Surrogate-model predictions

Compound & Symmetry & System & Functional & Result \\
\hline
α-Al2O3 & - & Ba_i in charge state +2 & estimated r2SCAN & migration barrier 3.37 eV \\
SiC & - & vacancy-mediated Co_Si (V_Si partner), q = -1, 3C & surrogate r2SCAN & migration enthalpy 4.16 eV \\
zinc-blende ZnSe & - & P on interstitial sites, q = -1 & ML-estimated r2SCAN & energy barrier for diffusion (excluding formation) 0.86 eV \\
anatase TiO2 & - & Ta on the Ti site paired with a Ti vacancy carrying total charge -3 & surrogate r2SCAN & long-range migration barrier 2.77 eV \\
MgO & - & Re interstitial in charge state +3, rock-salt & estimated HSE06 & kinetic barrier to long-range diffusion 1.83 eV \\
SnO2 & - & S atom at an interstitial site [-2], rutile & ML-r2SCAN & activation energy for migration 0.56 eV \\
monoclinic HfO2 & - & diffusing In interstitials in charge state +3 & surrogate r2SCAN & energy barrier for diffusion (excluding formation) 2.35 eV \\
rock-salt ZrN & - & Zr-site Bi with an adjacent Zr vacancy & ML-r2SCAN & migration energy 3.87 eV \\
ZnTe & F-43m & diffusing Hf interstitials [+1], zinc-blende & ML-r2SCAN & activation energy for migration 1.69 eV \\
ZnS & F-43m & mobile interstitial Ru, q = +1, zinc-blende & ML-predicted r2SCAN & kinetic barrier to long-range diffusion 0.8 eV \\
GaSb & F-43m & vacancy-mediated P diffusion, zinc-blende, on Ga's site, paired with a vacancy of Ga, charge -1 & surrogate r2SCAN & migration energy 1.99 eV \\
AlAs & F-43m & N migration by the vacancy mechanism, zinc-blende, on As's site, paired with a vacancy of As, charge +3 & ML-r2SCAN & long-range migration barrier 2.21 eV \\
SiO2 & P3221 & C migration by the interstitial mechanism, α-quartz, charge +2 & ML-r2SCAN & activation energy for migration 1.62 eV \\
La2O3 & P-3m1 & cadmium migration by the interstitial mechanism, hexagonal, charge 0 & surrogate HSE06 & diffusion barrier 0.74 eV \\
tetragonal ZrO2 & - & Cl interstitial in the +3 charge state & ML-predicted r2SCAN & migration barrier 1.8 eV \\